Estimates for ideal, clean interfaces

| Crystal | Functional | Remark | Work of separation [J/m²] |
|---|---|---|---|
| ScPt(110) [Pm-3m]/yttrium platinum antimonide (110) [F-43m] interface | estimated r2SCAN+rVV10 | this method failed a lab check: work of separation | 2.3 |
| zirconium trialuminide (001) [I4/mmm]/BaNb$_4$O$_6$(001) [P4/mmm] interface | estimated r2SCAN+rVV10 | - | 2.24 |
| zirconium monotelluride (11-20) [P-6m2]/iron(100) [Im-3m] interface | estimated r2SCAN+rVV10 | - | 2.1 |
| LaGa$_2$(0001) [P6/mmm]/neodymium oxide (0001) [P-3m1] interface | estimated r2SCAN+rVV10 | this method failed a lab check: work of separation | 1.18 |
| P6/mmm CoSn(10-10) on Pmmn Cu3Al(021) | estimated r2SCAN+rVV10 | - | 3.27 |
| gold(111)/osmium diboride (110) stack | estimated r2SCAN+rVV10 | this method has passed no lab check, and failed one on pairs that react | 2.42 |
| diiridium phosphide (111) [Fm-3m]/strontium yttrium oxide (100) [Pnma] interface | estimated r2SCAN+rVV10 | this method failed a lab check: work of separation | 1.02 |
| CuPd(110)/aluminum nitride (11−20) stack | estimated r2SCAN+rVV10 | this method failed its lab check | 2.2 |
| Fm-3m ThSe(100) on Pa-3 PtAs2(100) | estimated r2SCAN+rVV10 | this method failed a lab check: work of separation | 2.33 |
| rubidium hexachlorostannate (111) [Fm-3m]/Sr$_2$PdO$_3$(001) [Immm] interface | estimated r2SCAN+rVV10 | - | 0.42 |
| sodium(110)/potassium chloride (001) stack | estimated r2SCAN+rVV10 | this method failed a lab check: a work of adhesion's change between two substrates | 0.17 |
| Pd$_3$Sn(111) [Pm-3m]/yttrium dihydride (111) [Fm-3m] interface | estimated r2SCAN+rVV10 | - | 2.18 |
| SrPd$_5$(0001) [P6/mmm]/lithium(110) [Im-3m] interface | estimated r2SCAN+rVV10 | - | 3 |
| Ta$_3$B$_2$(110) [P4/mbm]/LaNi$_2$(111) [Fd-3m] interface | estimated r2SCAN+rVV10 | - | 3.45 |
| nickel monoboride (010) [Cmcm]/PrHg(110) [Pm-3m] interface | estimated r2SCAN+rVV10 | - | 2.38 |
| Pm-3n V3Ge(100) on P4/nmm PbClF(001) | estimated r2SCAN+rVV10 | this method failed a lab check: work of separation | 1.07 |
| neodymium monotelluride (100) [Fm-3m]/cobalt(10-10) [P6$_3$/mmc] interface | estimated r2SCAN+rVV10 | - | 2.08 |
| NbIr(110) [P4/mmm]/magnesium aluminate (100) [Fd-3m] interface | estimated r2SCAN+rVV10 | this method failed a lab check: work of separation | 3.05 |
| P63/mmc Re(10-10) on P-31m SrSb2O6(11-20) | estimated r2SCAN+rVV10 | this method failed a lab check: work of separation | 3.03 |
| CuPd(110)/antimony trioxide (100) stack | estimated r2SCAN+rVV10 | this method failed a lab check: a work of adhesion's change between two substrates | 0.75 |
| pentatantalum trisilicide (110) [I4/mcm]/Pt$_2$B(0001) [P6$_3$/mmc] interface | estimated r2SCAN+rVV10 | - | 4.93 |
| Ti$_9$Se$_2$(100) [Pbam]/beryllium(10-10) [P6$_3$/mmc] interface | estimated r2SCAN+rVV10 | - | 4 |
| R-3m KNdTe2(10-11) on P63/mmc BN(0001) | estimated r2SCAN+rVV10 | - | 0.22 |
| iron(100) [Im-3m]/Y$_3$Ge$_4$(001) [Cmcm] interface | estimated r2SCAN+rVV10 | - | 2.9 |